# Surrogate-model predictions for possibly hypothetical materials (not first-principles results)

We ran ML-DFT-r2SCAN on LaScSi [P4/nmm] and found that its imaginary part of the dielectric constant due to interband transitions at 3 eV is 12.5.
We ran ML-r2SCAN+rVV10 on Sr$_2$Pd$_2$Sb [C2/c] and found that its imaginary part of the dielectric constant due to interband transitions at 3 eV is 8.7.
We ran ML-DFT-r2SCAN on Sc$_3$Ta$_2$Nb$_2$Cu$_3$Ge$_6$ [I4mm] and found that its imaginary part of the dielectric constant due to interband transitions at 3 eV is 15.3.
We ran ML-DFT-r2SCAN on YbRuIn$_5$ [P4/mmm] and found that its imaginary part of the dielectric constant due to interband transitions at 3 eV is 14.8.
We ran ML-DFT-r2SCAN on Co$_2$Re$_{30}$Os$_3$Ru$_5$ [Fmmm] and found that its imaginary part of the dielectric constant due to interband transitions at 3 eV is 28.1.
When Zn5Pt6Cu [Immm] is calculated with ML-DFT-r2SCAN, the imaginary part of the dielectric constant due to interband transitions at 3 eV is 11.4.
When LaZrNi$_{10}$ [Pmmm] is calculated with ML-DFT-r2SCAN, the imaginary part of the dielectric constant due to interband transitions at 3 eV is 13.5.
We ran ML-DFT-r2SCAN on La$_4$Co$_3$Si$_6$Ni$_4$Ge$_2$Mo [I$\bar{4}$m2] and found that its imaginary part of the dielectric constant due to interband transitions at 3 eV is 12.3.